| crystal | symmetry | system | method | remark | result |
|---|---|---|---|---|---|
| Zr2Al4C5 | R-3m | - | ML-r²SCAN, quasi-harmonic to first order | - | direction-averaged linear expansion coefficient αL(300 K) computed with the r2SCAN functional 6 ×10⁻⁶ K⁻¹ |
| single-layer Bi2Te3/ZrTe2 | - | - | ML-r²SCAN+rVV10 | - | unrelaxed work of separation W_sep 0.3 J/m^2 |
| amorphous SiO2/HfO2 stack with an oxide layer whose cations are 75% gadolinium and 25% technetium | - | - | ML-r²SCAN | a learned potential made the glass; this method failed a lab check; the HfO2 is largely crystalline | threshold voltage shift -0.37 V |
| LaCu2 on BeTe(001) | - | - | ML-r²SCAN with HSE06 band edges | this method failed a lab check | n-type Schottky barrier height 1.3 eV |
| TiSn3 | P4_2/mnm | - | ML-GGA-PBEsol | - | predicted energy band gap 0.0 eV |
| ZnAl2S4(100)/La4O4Se3(100) interface | - | - | ML-r²SCAN+rVV10 with HSE06 band edges | - | valence band step from the substrate to the film -1.2 eV |
| MnNb3Pd2W2 | C2/m | - | ML-r²SCAN | - | K0 201 GPa |
| RbRh(TeO4)2 | P2_1 | - | ML-HSE | - | predicted energy band gap 2.3 eV |
| hexagonal YSi2(10-10)/SrSnO3(010) interface | - | - | ML-r²SCAN+rVV10 | this method failed a lab check | work of separation W_sep 2.0 J/m^2 |
| RuAl(110) on β-silicon nitride-type Si3N4(0001) | - | - | ML-r²SCAN+rVV10 | this method failed a lab check | work of separation W_sep 2.4 J/m^2 |
| Ga17S73Sb7Si3 glass | - | - | ML-r²SCAN+D3 | a learned potential made the glass | formation energy -0.3 eV atom⁻¹ |
| Cu2GaAlO4 | P-3m1 | N on O's site | ML-HSE | further charges may be stable | (0/-) charge transition level above the VBM 0.6 eV |
| Al3GaCu2Te7Se2 | C2 | - | ML-r²SCAN | - | K0 34 GPa |
| Hf0.85Ba0.15OxNy glass (N/(N+O) = 0.49) | - | - | ML-r²SCAN+rVV10 | a learned potential made the glass | density 9.1 g/cm³ |
| (001) Mg8CuSb2Pt6 surface | P222_1 | - | ML-r²SCAN | - | r²SCAN adsorption energy of O -0.3 eV |
| K4GdNp3O12 | Im-3m | point defect N_O | ML-r²SCAN with HSE06 band edges | further charges may be stable | (0/-) charge transition level above the VBM 1.8 eV |
| YPt2Ni3 | Cmmm | (221) surface | ML-r²SCAN | - | work function 4.2 eV |
| InAs/InAs0.8125Sb0.1875 on InSb(001) | - | - | ML-HSE06 with spin–orbit coupling | this method failed a lab check | valence band step from the second layer to the first layer -0.1 eV |
| amorphous Ge35S22Al43 | - | - | ML-r²SCAN+rVV10 | a learned potential made the glass | E 83 GPa |
| (10-11) CaCu4Au surface | P-6m2 | - | ML-r²SCAN | - | surface energy σ 1.3 J/m^2 |
| Se42Te58 glass | - | - | ML-r²SCAN+rVV10 | a learned potential made the glass | formation energy 0.1 eV atom⁻¹ |
| Ta3Nb2Ge4 | P2_1/c | - | ML-r²SCAN | - | shear modulus 85 GPa |
| BAlTe3 | P2_1/c | - | ML-r²SCAN+rVV10 | - | shear modulus 12 GPa |
| MgSn2Te3 | I4/mmm | - | ML-r²SCAN+rVV10 | - | K0 47 GPa |